Predictions of a model fitted to DFT for possibly hypothetical materials.

[ML-r2SCAN meta-GGA] C15 SrRh2: vibrational free energy (50 K) = 22 meV/atom
[ML-r2SCAN meta-GGA] trigonal MnRuAl2 (space group P31m): vibrational free energy (50 K) = 44 meV/atom
[ML-r2SCAN meta-GGA] ZnAlSbSe (space group R3m): vibrational free energy (50 K) = 31 meV/atom
[ML-r2SCAN meta-GGA] trigonal Ta10Al6N (space group P-31m): vibrational free energy (50 K) = 40 meV/atom
[ML-r2SCAN meta-GGA] hexagonal Sc10Tl3Bi3 (space group P-62m): vibrational free energy (50 K) = 25 meV/atom
[ML-r2SCAN meta-GGA] tetragonal BaCa2Ti2H14 (space group I4/mmm): vibrational free energy (50 K) = 152 meV/atom
[ML-r2SCAN meta-GGA] orthorhombic ordered Ba0.75Ca0.25O (space group Cmmm): vibrational free energy (50 K) = 33 meV/atom
[ML-r2SCAN+rVV10] tetragonal ZnSn2SiO5 (space group I4mm): vibrational free energy (50 K) = 66 meV/atom
[ML-r2SCAN meta-GGA] Na3ZrSi3O9F (space group P21): vibrational free energy (50 K) = 80 meV/atom
[ML-r2SCAN+rVV10] Y2Mn2Te5 (space group C2/m): vibrational free energy (50 K) = 19 meV/atom
[ML-r2SCAN+U] ScAl8Bi7O24 (space group Pna21): vibrational free energy (50 K) = 71 meV/atom
[ML-r2SCAN meta-GGA] orthorhombic Rb3IrF7 (space group Cmcm): vibrational free energy (50 K) = 39 meV/atom